Machine-learning estimates, not calculations

{"compound": "monoclinic ZrO2", "system": "-5 state of Fe on the Zr site paired with a Zr vacancy", "method": "estimated r2SCAN", "activation energy for migration [eV]": 2.25}
{"compound": "wurtzite ZnO", "system": "first-neighbour pair formed by one Sn atom in place of a host Zn atom and S substituting for O", "method": "surrogate HSE06", "complex binding energy, S_O(0) + Sn_Zn(+2) → S_O–Sn_Zn(+2) [eV]": -0.03}
{"compound": "wurtzite GaN", "system": "Sc on Ga's site next to Se on N's site", "method": "estimated HSE06", "binding energy (positive if they attract) (Sc_Ga(0) + Se_N(+1) → Sc_Ga–Se_N(+1)) [eV]": -0.03}
{"compound": "sapphire (Al2O3)", "system": "Ca on Al's site next to interstitial Ni", "method": "ML-estimated HSE06", "remark": "shallow levels aren't counted", "location of ε(+3/+2) above the valence band edge [eV]": 0.38}